These calculated values have been blurred a little, so none is exact

approximate r2SCAN meta-GGA run on Si2N2O (Cmc21), Ca interstitial migration, orthorhombic, doubly positive finished: migration barrier along [0 0 1] = 1.08 eV
approximate r2SCAN meta-GGA run on ZnSe (F-43m), N migration by the vacancy mechanism, zinc-blende, on Se's site, paired with a vacancy of Se, charge -1 finished: migration barrier for 3D diffusion = 3.07 eV
approximate HSE06 hybrid DFT run on GeO2 (P3121), Co migration by the interstitial mechanism, α-quartz, charge +2, unpaired electrons: 3 finished: migration barrier along [0 0 1] = 0.5 eV
approximate r2SCAN meta-GGA run on SnO2 (P42/mnm), Vac(Sn)-mediated Nb(Sn) diffusion, rutile, triply negative finished: migration barrier along [0 0 1] = 3.79 eV
approximate r2SCAN meta-GGA run on Ge, Vac(Ge)-mediated P(Ge) diffusion, doubly negative, unpaired electrons: 1 (remark: At the lowest form or the saddle a carrier is only weakly bound, and spreads over much of the supercell) finished: migration barrier for 3D diffusion = 0.87 eV
approximate r2SCAN meta-GGA run on ZrO2 (P21/c), K interstitial migration, monoclinic, singly positive finished: migration barrier along [0 1 0] = 1.34 eV
approximate r2SCAN meta-GGA run on La2O3 (P-3m1), N migration by the interstitial mechanism, hexagonal, charge +3 finished: 2D migration barrier in the (0 0 1) plane = 0.54 eV
approximate r2SCAN meta-GGA run on Al2O3 (C2/m), Vac(O)-mediated F(O) diffusion, θ-phase, singly positive (remark: At the highest saddle the closed shell isn't the lowest electronic state) finished: migration barrier along [0 1 0] = 3.9 eV
approximate HSE06 hybrid DFT run on Y2O3 (Ia-3), Ge interstitial migration, bixbyite, net charge +4 finished: migration barrier for 3D diffusion = 2.34 eV
approximate r2SCAN meta-GGA run on SiC (F-43m), Cl migration by the interstitial mechanism, 3C, charge -1 (remark: At the lowest form or the saddle a carrier is only weakly bound, and spreads over much of the supercell) finished: migration barrier for 3D diffusion = 1.57 eV
approximate r2SCAN meta-GGA run on YOF (R-3m), Hf interstitial migration, rhombohedral, net charge +4 (remark: r2SCAN's barrier changed by +0.34 eV from the smaller supercell to the larger, so it may not be converged in the cell's size; In r2SCAN the search met a form with two or more host atoms on other elements' sites, 3.1 eV under the path's top; The lowest form's or the saddle's largest moves, in the smaller cell and then in HSE06, add up to over 0.8 Å, so HSE06's value is less sure) finished: 2D migration barrier in the (0 0 1) plane = 3.52 eV
approximate r2SCAN meta-GGA run on Sc2O3 (Ia-3), Co migration by the interstitial mechanism, bixbyite, charge +3 (remark: r2SCAN's barrier changed by -0.30 eV from the smaller supercell to the larger, so it may not be converged in the cell's size; At the highest saddle the closed shell isn't the lowest electronic state; If the spin changes on the way, to 2 unpaired electrons, the barrier in r2SCAN in the smaller cell could be as low as 2.16 eV; If the spin changes on the way, to 4 unpaired electrons, the barrier in r2SCAN could be as low as 2.07 eV; If the spin changes on the way, to 4 unpaired electrons, the barrier in HSE06 could be as low as 1.94 eV) finished: migration barrier for 3D diffusion = 3.13 eV
approximate r2SCAN meta-GGA run on MgO, He interstitial migration, net charge 0 finished: migration barrier for 3D diffusion = 1.04 eV
approximate r2SCAN meta-GGA run on ZnTe (F-43m), Pd migration by the interstitial mechanism, zinc-blende, charge 0 finished: migration barrier for 3D diffusion = 0.53 eV